Output of a DFT surrogate for real and hypothetical materials

ML-r2SCAN+rVV10 run on amorphous 67.5MgO·29.1Al2O3·3.3P2O5 (remark: a learned potential made the glass) finished: Young's modulus (Y) = 127 GPa
ML-r2SCAN+rVV10 run on amorphous 48.6SiO2·40.9HfO2·10.5Al2O3 (remark: a learned potential made the glass) finished: Young's modulus (Y) = 96 GPa
ML-r2SCAN+rVV10 run on amorphous 42.9P2O5·37.1ZrO2·20MgO (remark: a learned potential made the glass) finished: Young's modulus (Y) = 68 GPa
ML-r2SCAN+rVV10 run on amorphous 61Ta2O5·26La2O3·13B2O3 (remark: a learned potential made the glass) finished: Young's modulus (Y) = 82 GPa
ML-r2SCAN+rVV10 run on amorphous P35Ta33Si18Sc14 oxynitride with 50% N (remark: a learned potential made the glass) finished: Young's modulus (Y) = 128 GPa
ML-r2SCAN+rVV10 run on amorphous Ta50La31Nb19 oxide (remark: a learned potential made the glass) finished: Young's modulus (Y) = 82 GPa
ML-r2SCAN+rVV10 run on amorphous Hf72Mg18Si10 oxide (remark: a learned potential made the glass) finished: Young's modulus (Y) = 140 GPa
ML-r2SCAN+rVV10 run on amorphous Si38Ca38B24 oxynitride with 43% N (remark: a learned potential made the glass) finished: Young's modulus (Y) = 88 GPa
ML-r²SCAN run on amorphous Fe54Co31P15 (remark: a learned potential made the glass; the modulus is about 15% above a fully relaxed glass's) finished: Young's modulus (Y) = 153 GPa
ML-r2SCAN+rVV10 run on amorphous 44.8SiO2·21.2La2O3·33.9TiO2 (remark: a learned potential made the glass) finished: Young's modulus (Y) = 83 GPa
ML-r2SCAN+rVV10 run on amorphous Ag27Sb12Se5S56 (remark: a learned potential made the glass) finished: Young's modulus (Y) = 29.8 GPa
ML-r²SCAN run on amorphous Co67Ta24Ga9 (remark: a learned potential made the glass; the modulus is about 15% above a fully relaxed glass's) finished: Young's modulus (Y) = 163 GPa
ML-r2SCAN+rVV10 run on amorphous Al0.49Si0.31Ca0.2O1.131N0.283 (remark: a learned potential made the glass) finished: Young's modulus (Y) = 118 GPa
ML-r2SCAN+rVV10 run on amorphous Si41H59 (at.%, density 2.468 g/cm³) (remark: a learned potential made the glass) finished: Young's modulus (Y) = 125 GPa
ML-r2SCAN+rVV10 run on amorphous 61.7SiO2·23.5Ga2O3·14.8MgO (remark: a learned potential made the glass) finished: Young's modulus (Y) = 78 GPa
ML-r2SCAN+rVV10 run on amorphous Mg0.57Zn0.34Y0.09O0.459N0.391 (remark: a learned potential made the glass) finished: Young's modulus (Y) = 110 GPa